Estimates for ideal, clean interfaces

## tetragonal Mo2B (001) on orthorhombic Co2Si (100)
ML-r2SCAN+rVV10 results
separation work: 5.4 J m-2

## hexagonal ThNi2 (10-10) on cubic KF (100)
ML-r2SCAN+rVV10 results
remark: this method failed a lab check: work of separation
separation work: 0.4 J m-2

## Sr(111) on TaC(001) (rock salt structure)
ML-r2SCAN+rVV10 results
remark: this method has passed no lab check, and failed one on pairs that react
ideal work of separation (W_sep): 1.5 J m-2

## rhombohedral Sb2Te3 (0001) on cubic HfO2 (111)
ML-r2SCAN+rVV10 results
separation work: 0.3 J m-2

## monoclinic Hf2Te (001) on W (110) (Im-3m)
ML-r2SCAN+rVV10 results
separation work: 2.5 J m-2

## monoclinic TaSb2 (001) on hexagonal YSi2 (11-20)
ML-r2SCAN+rVV10 results
separation work: 2.2 J m-2

## tetragonal YB4 (110) on orthorhombic LaAsTe (100)
ML-r2SCAN+rVV10 results
remark: this method failed a lab check: work of separation
separation work: 2.3 J m-2

## hexagonal Nb2AlC (0001) on hexagonal WB2 (0001)
ML-r2SCAN+rVV10 results
separation work: 6.5 J m-2

## Zn (0001) deposited on MoN (10−10)
ML-r2SCAN+rVV10 results
remark: this method has passed no lab check, and failed one on pairs that react
ideal work of separation (W_sep): 1.4 J m-2

## cubic V (100) on tetragonal Hf5Te4 (110)
ML-r2SCAN+rVV10 results
separation work: 2.1 J m-2

## Im-3m Nb(110) on P63/mmc Lu(10-11)
ML-r2SCAN+rVV10 results
separation work: 3.3 J m-2

## orthorhombic Ga (001) on cubic HfRu (110)
ML-r2SCAN+rVV10 results
separation work: 3 J m-2

## hexagonal Y5Ge3 (10-10) on cubic PbS (100)
ML-r2SCAN+rVV10 results
remark: this method failed a lab check: work of separation
separation work: 2.4 J m-2

## Pm-3n Mo3Ga(110) on Fm-3m Al(111)
ML-r2SCAN+rVV10 results
separation work: 4.5 J m-2

## Pnma NiGe(001) on P4/mmm MnIr(112)
ML-r2SCAN+rVV10 results
separation work: 3.4 J m-2

## tetragonal ThOSe (001) on tetragonal La2O2Te (102)
ML-r2SCAN+rVV10 results
separation work: 0.6 J m-2

## cubic NdPt2 (110) on orthorhombic CaTiO3 (001)
ML-r2SCAN+rVV10 results
remark: this method failed a lab check: work of separation
separation work: 1.8 J m-2

## Fm-3m K2O(111) on Fm-3m NaF(100)
ML-r2SCAN+rVV10 results
separation work: 0.2 J m-2

## orthorhombic NbB (010) on cubic Ag2MoO4 (110)
ML-r2SCAN+rVV10 results
remark: this method failed a lab check: work of separation
separation work: 3.1 J m-2

## hexagonal NiAs (10-10) on tetragonal Sr4As2O (001)
ML-r2SCAN+rVV10 results
remark: this method failed a lab check: work of separation
separation work: 1.3 J m-2

## tetragonal AgIn5Se8 (001) on tetragonal NdOCl (001)
ML-r2SCAN+rVV10 results
separation work: 0.3 J m-2

## tetragonal Zr2Ni (101) on cubic TaRuSb (110)
ML-r2SCAN+rVV10 results
remark: this method failed a lab check: work of separation
separation work: 3.5 J m-2

## cubic VN (100) on cubic LaMg2 (100)
ML-r2SCAN+rVV10 results
separation work: 1.6 J m-2

## P4/mmm MnPd(001) on P63/mmc Tm(0001)
ML-r2SCAN+rVV10 results
separation work: 3.3 J m-2

## cubic Al (100) on cubic V3Ge (110)
ML-r2SCAN+rVV10 results
separation work: 4.2 J m-2

## Pa-3 MgTe2(100) on C2/c SrSiO3(11-1)
ML-r2SCAN+rVV10 results
separation work: 0.5 J m-2

## cubic YNiBi (100) on cubic HgF2 (100)
ML-r2SCAN+rVV10 results
separation work: 3.1 J m-2

## I4/mmm NbPd3(001) on Pm-3m ZrRu(110)
ML-r2SCAN+rVV10 results
separation work: 4.4 J m-2

## cubic CaF2 (111) on rhombohedral GeSb2Te4 (0001)
ML-r2SCAN+rVV10 results
separation work: 0.2 J m-2

## hexagonal Ta4AlC3 (0001) on tetragonal CaMoO4 (001)
ML-r2SCAN+rVV10 results
remark: this method failed a lab check: work of separation
separation work: 1.8 J m-2

## trigonal ZrTe2 (0001) on hexagonal LaCu2 (10-11)
ML-r2SCAN+rVV10 results
separation work: 1.2 J m-2

## hexagonal Tm (0001) on tetragonal TiAlN2 (001) [rock salt (100)]
ML-r2SCAN+rVV10 results
separation work: 2.8 J m-2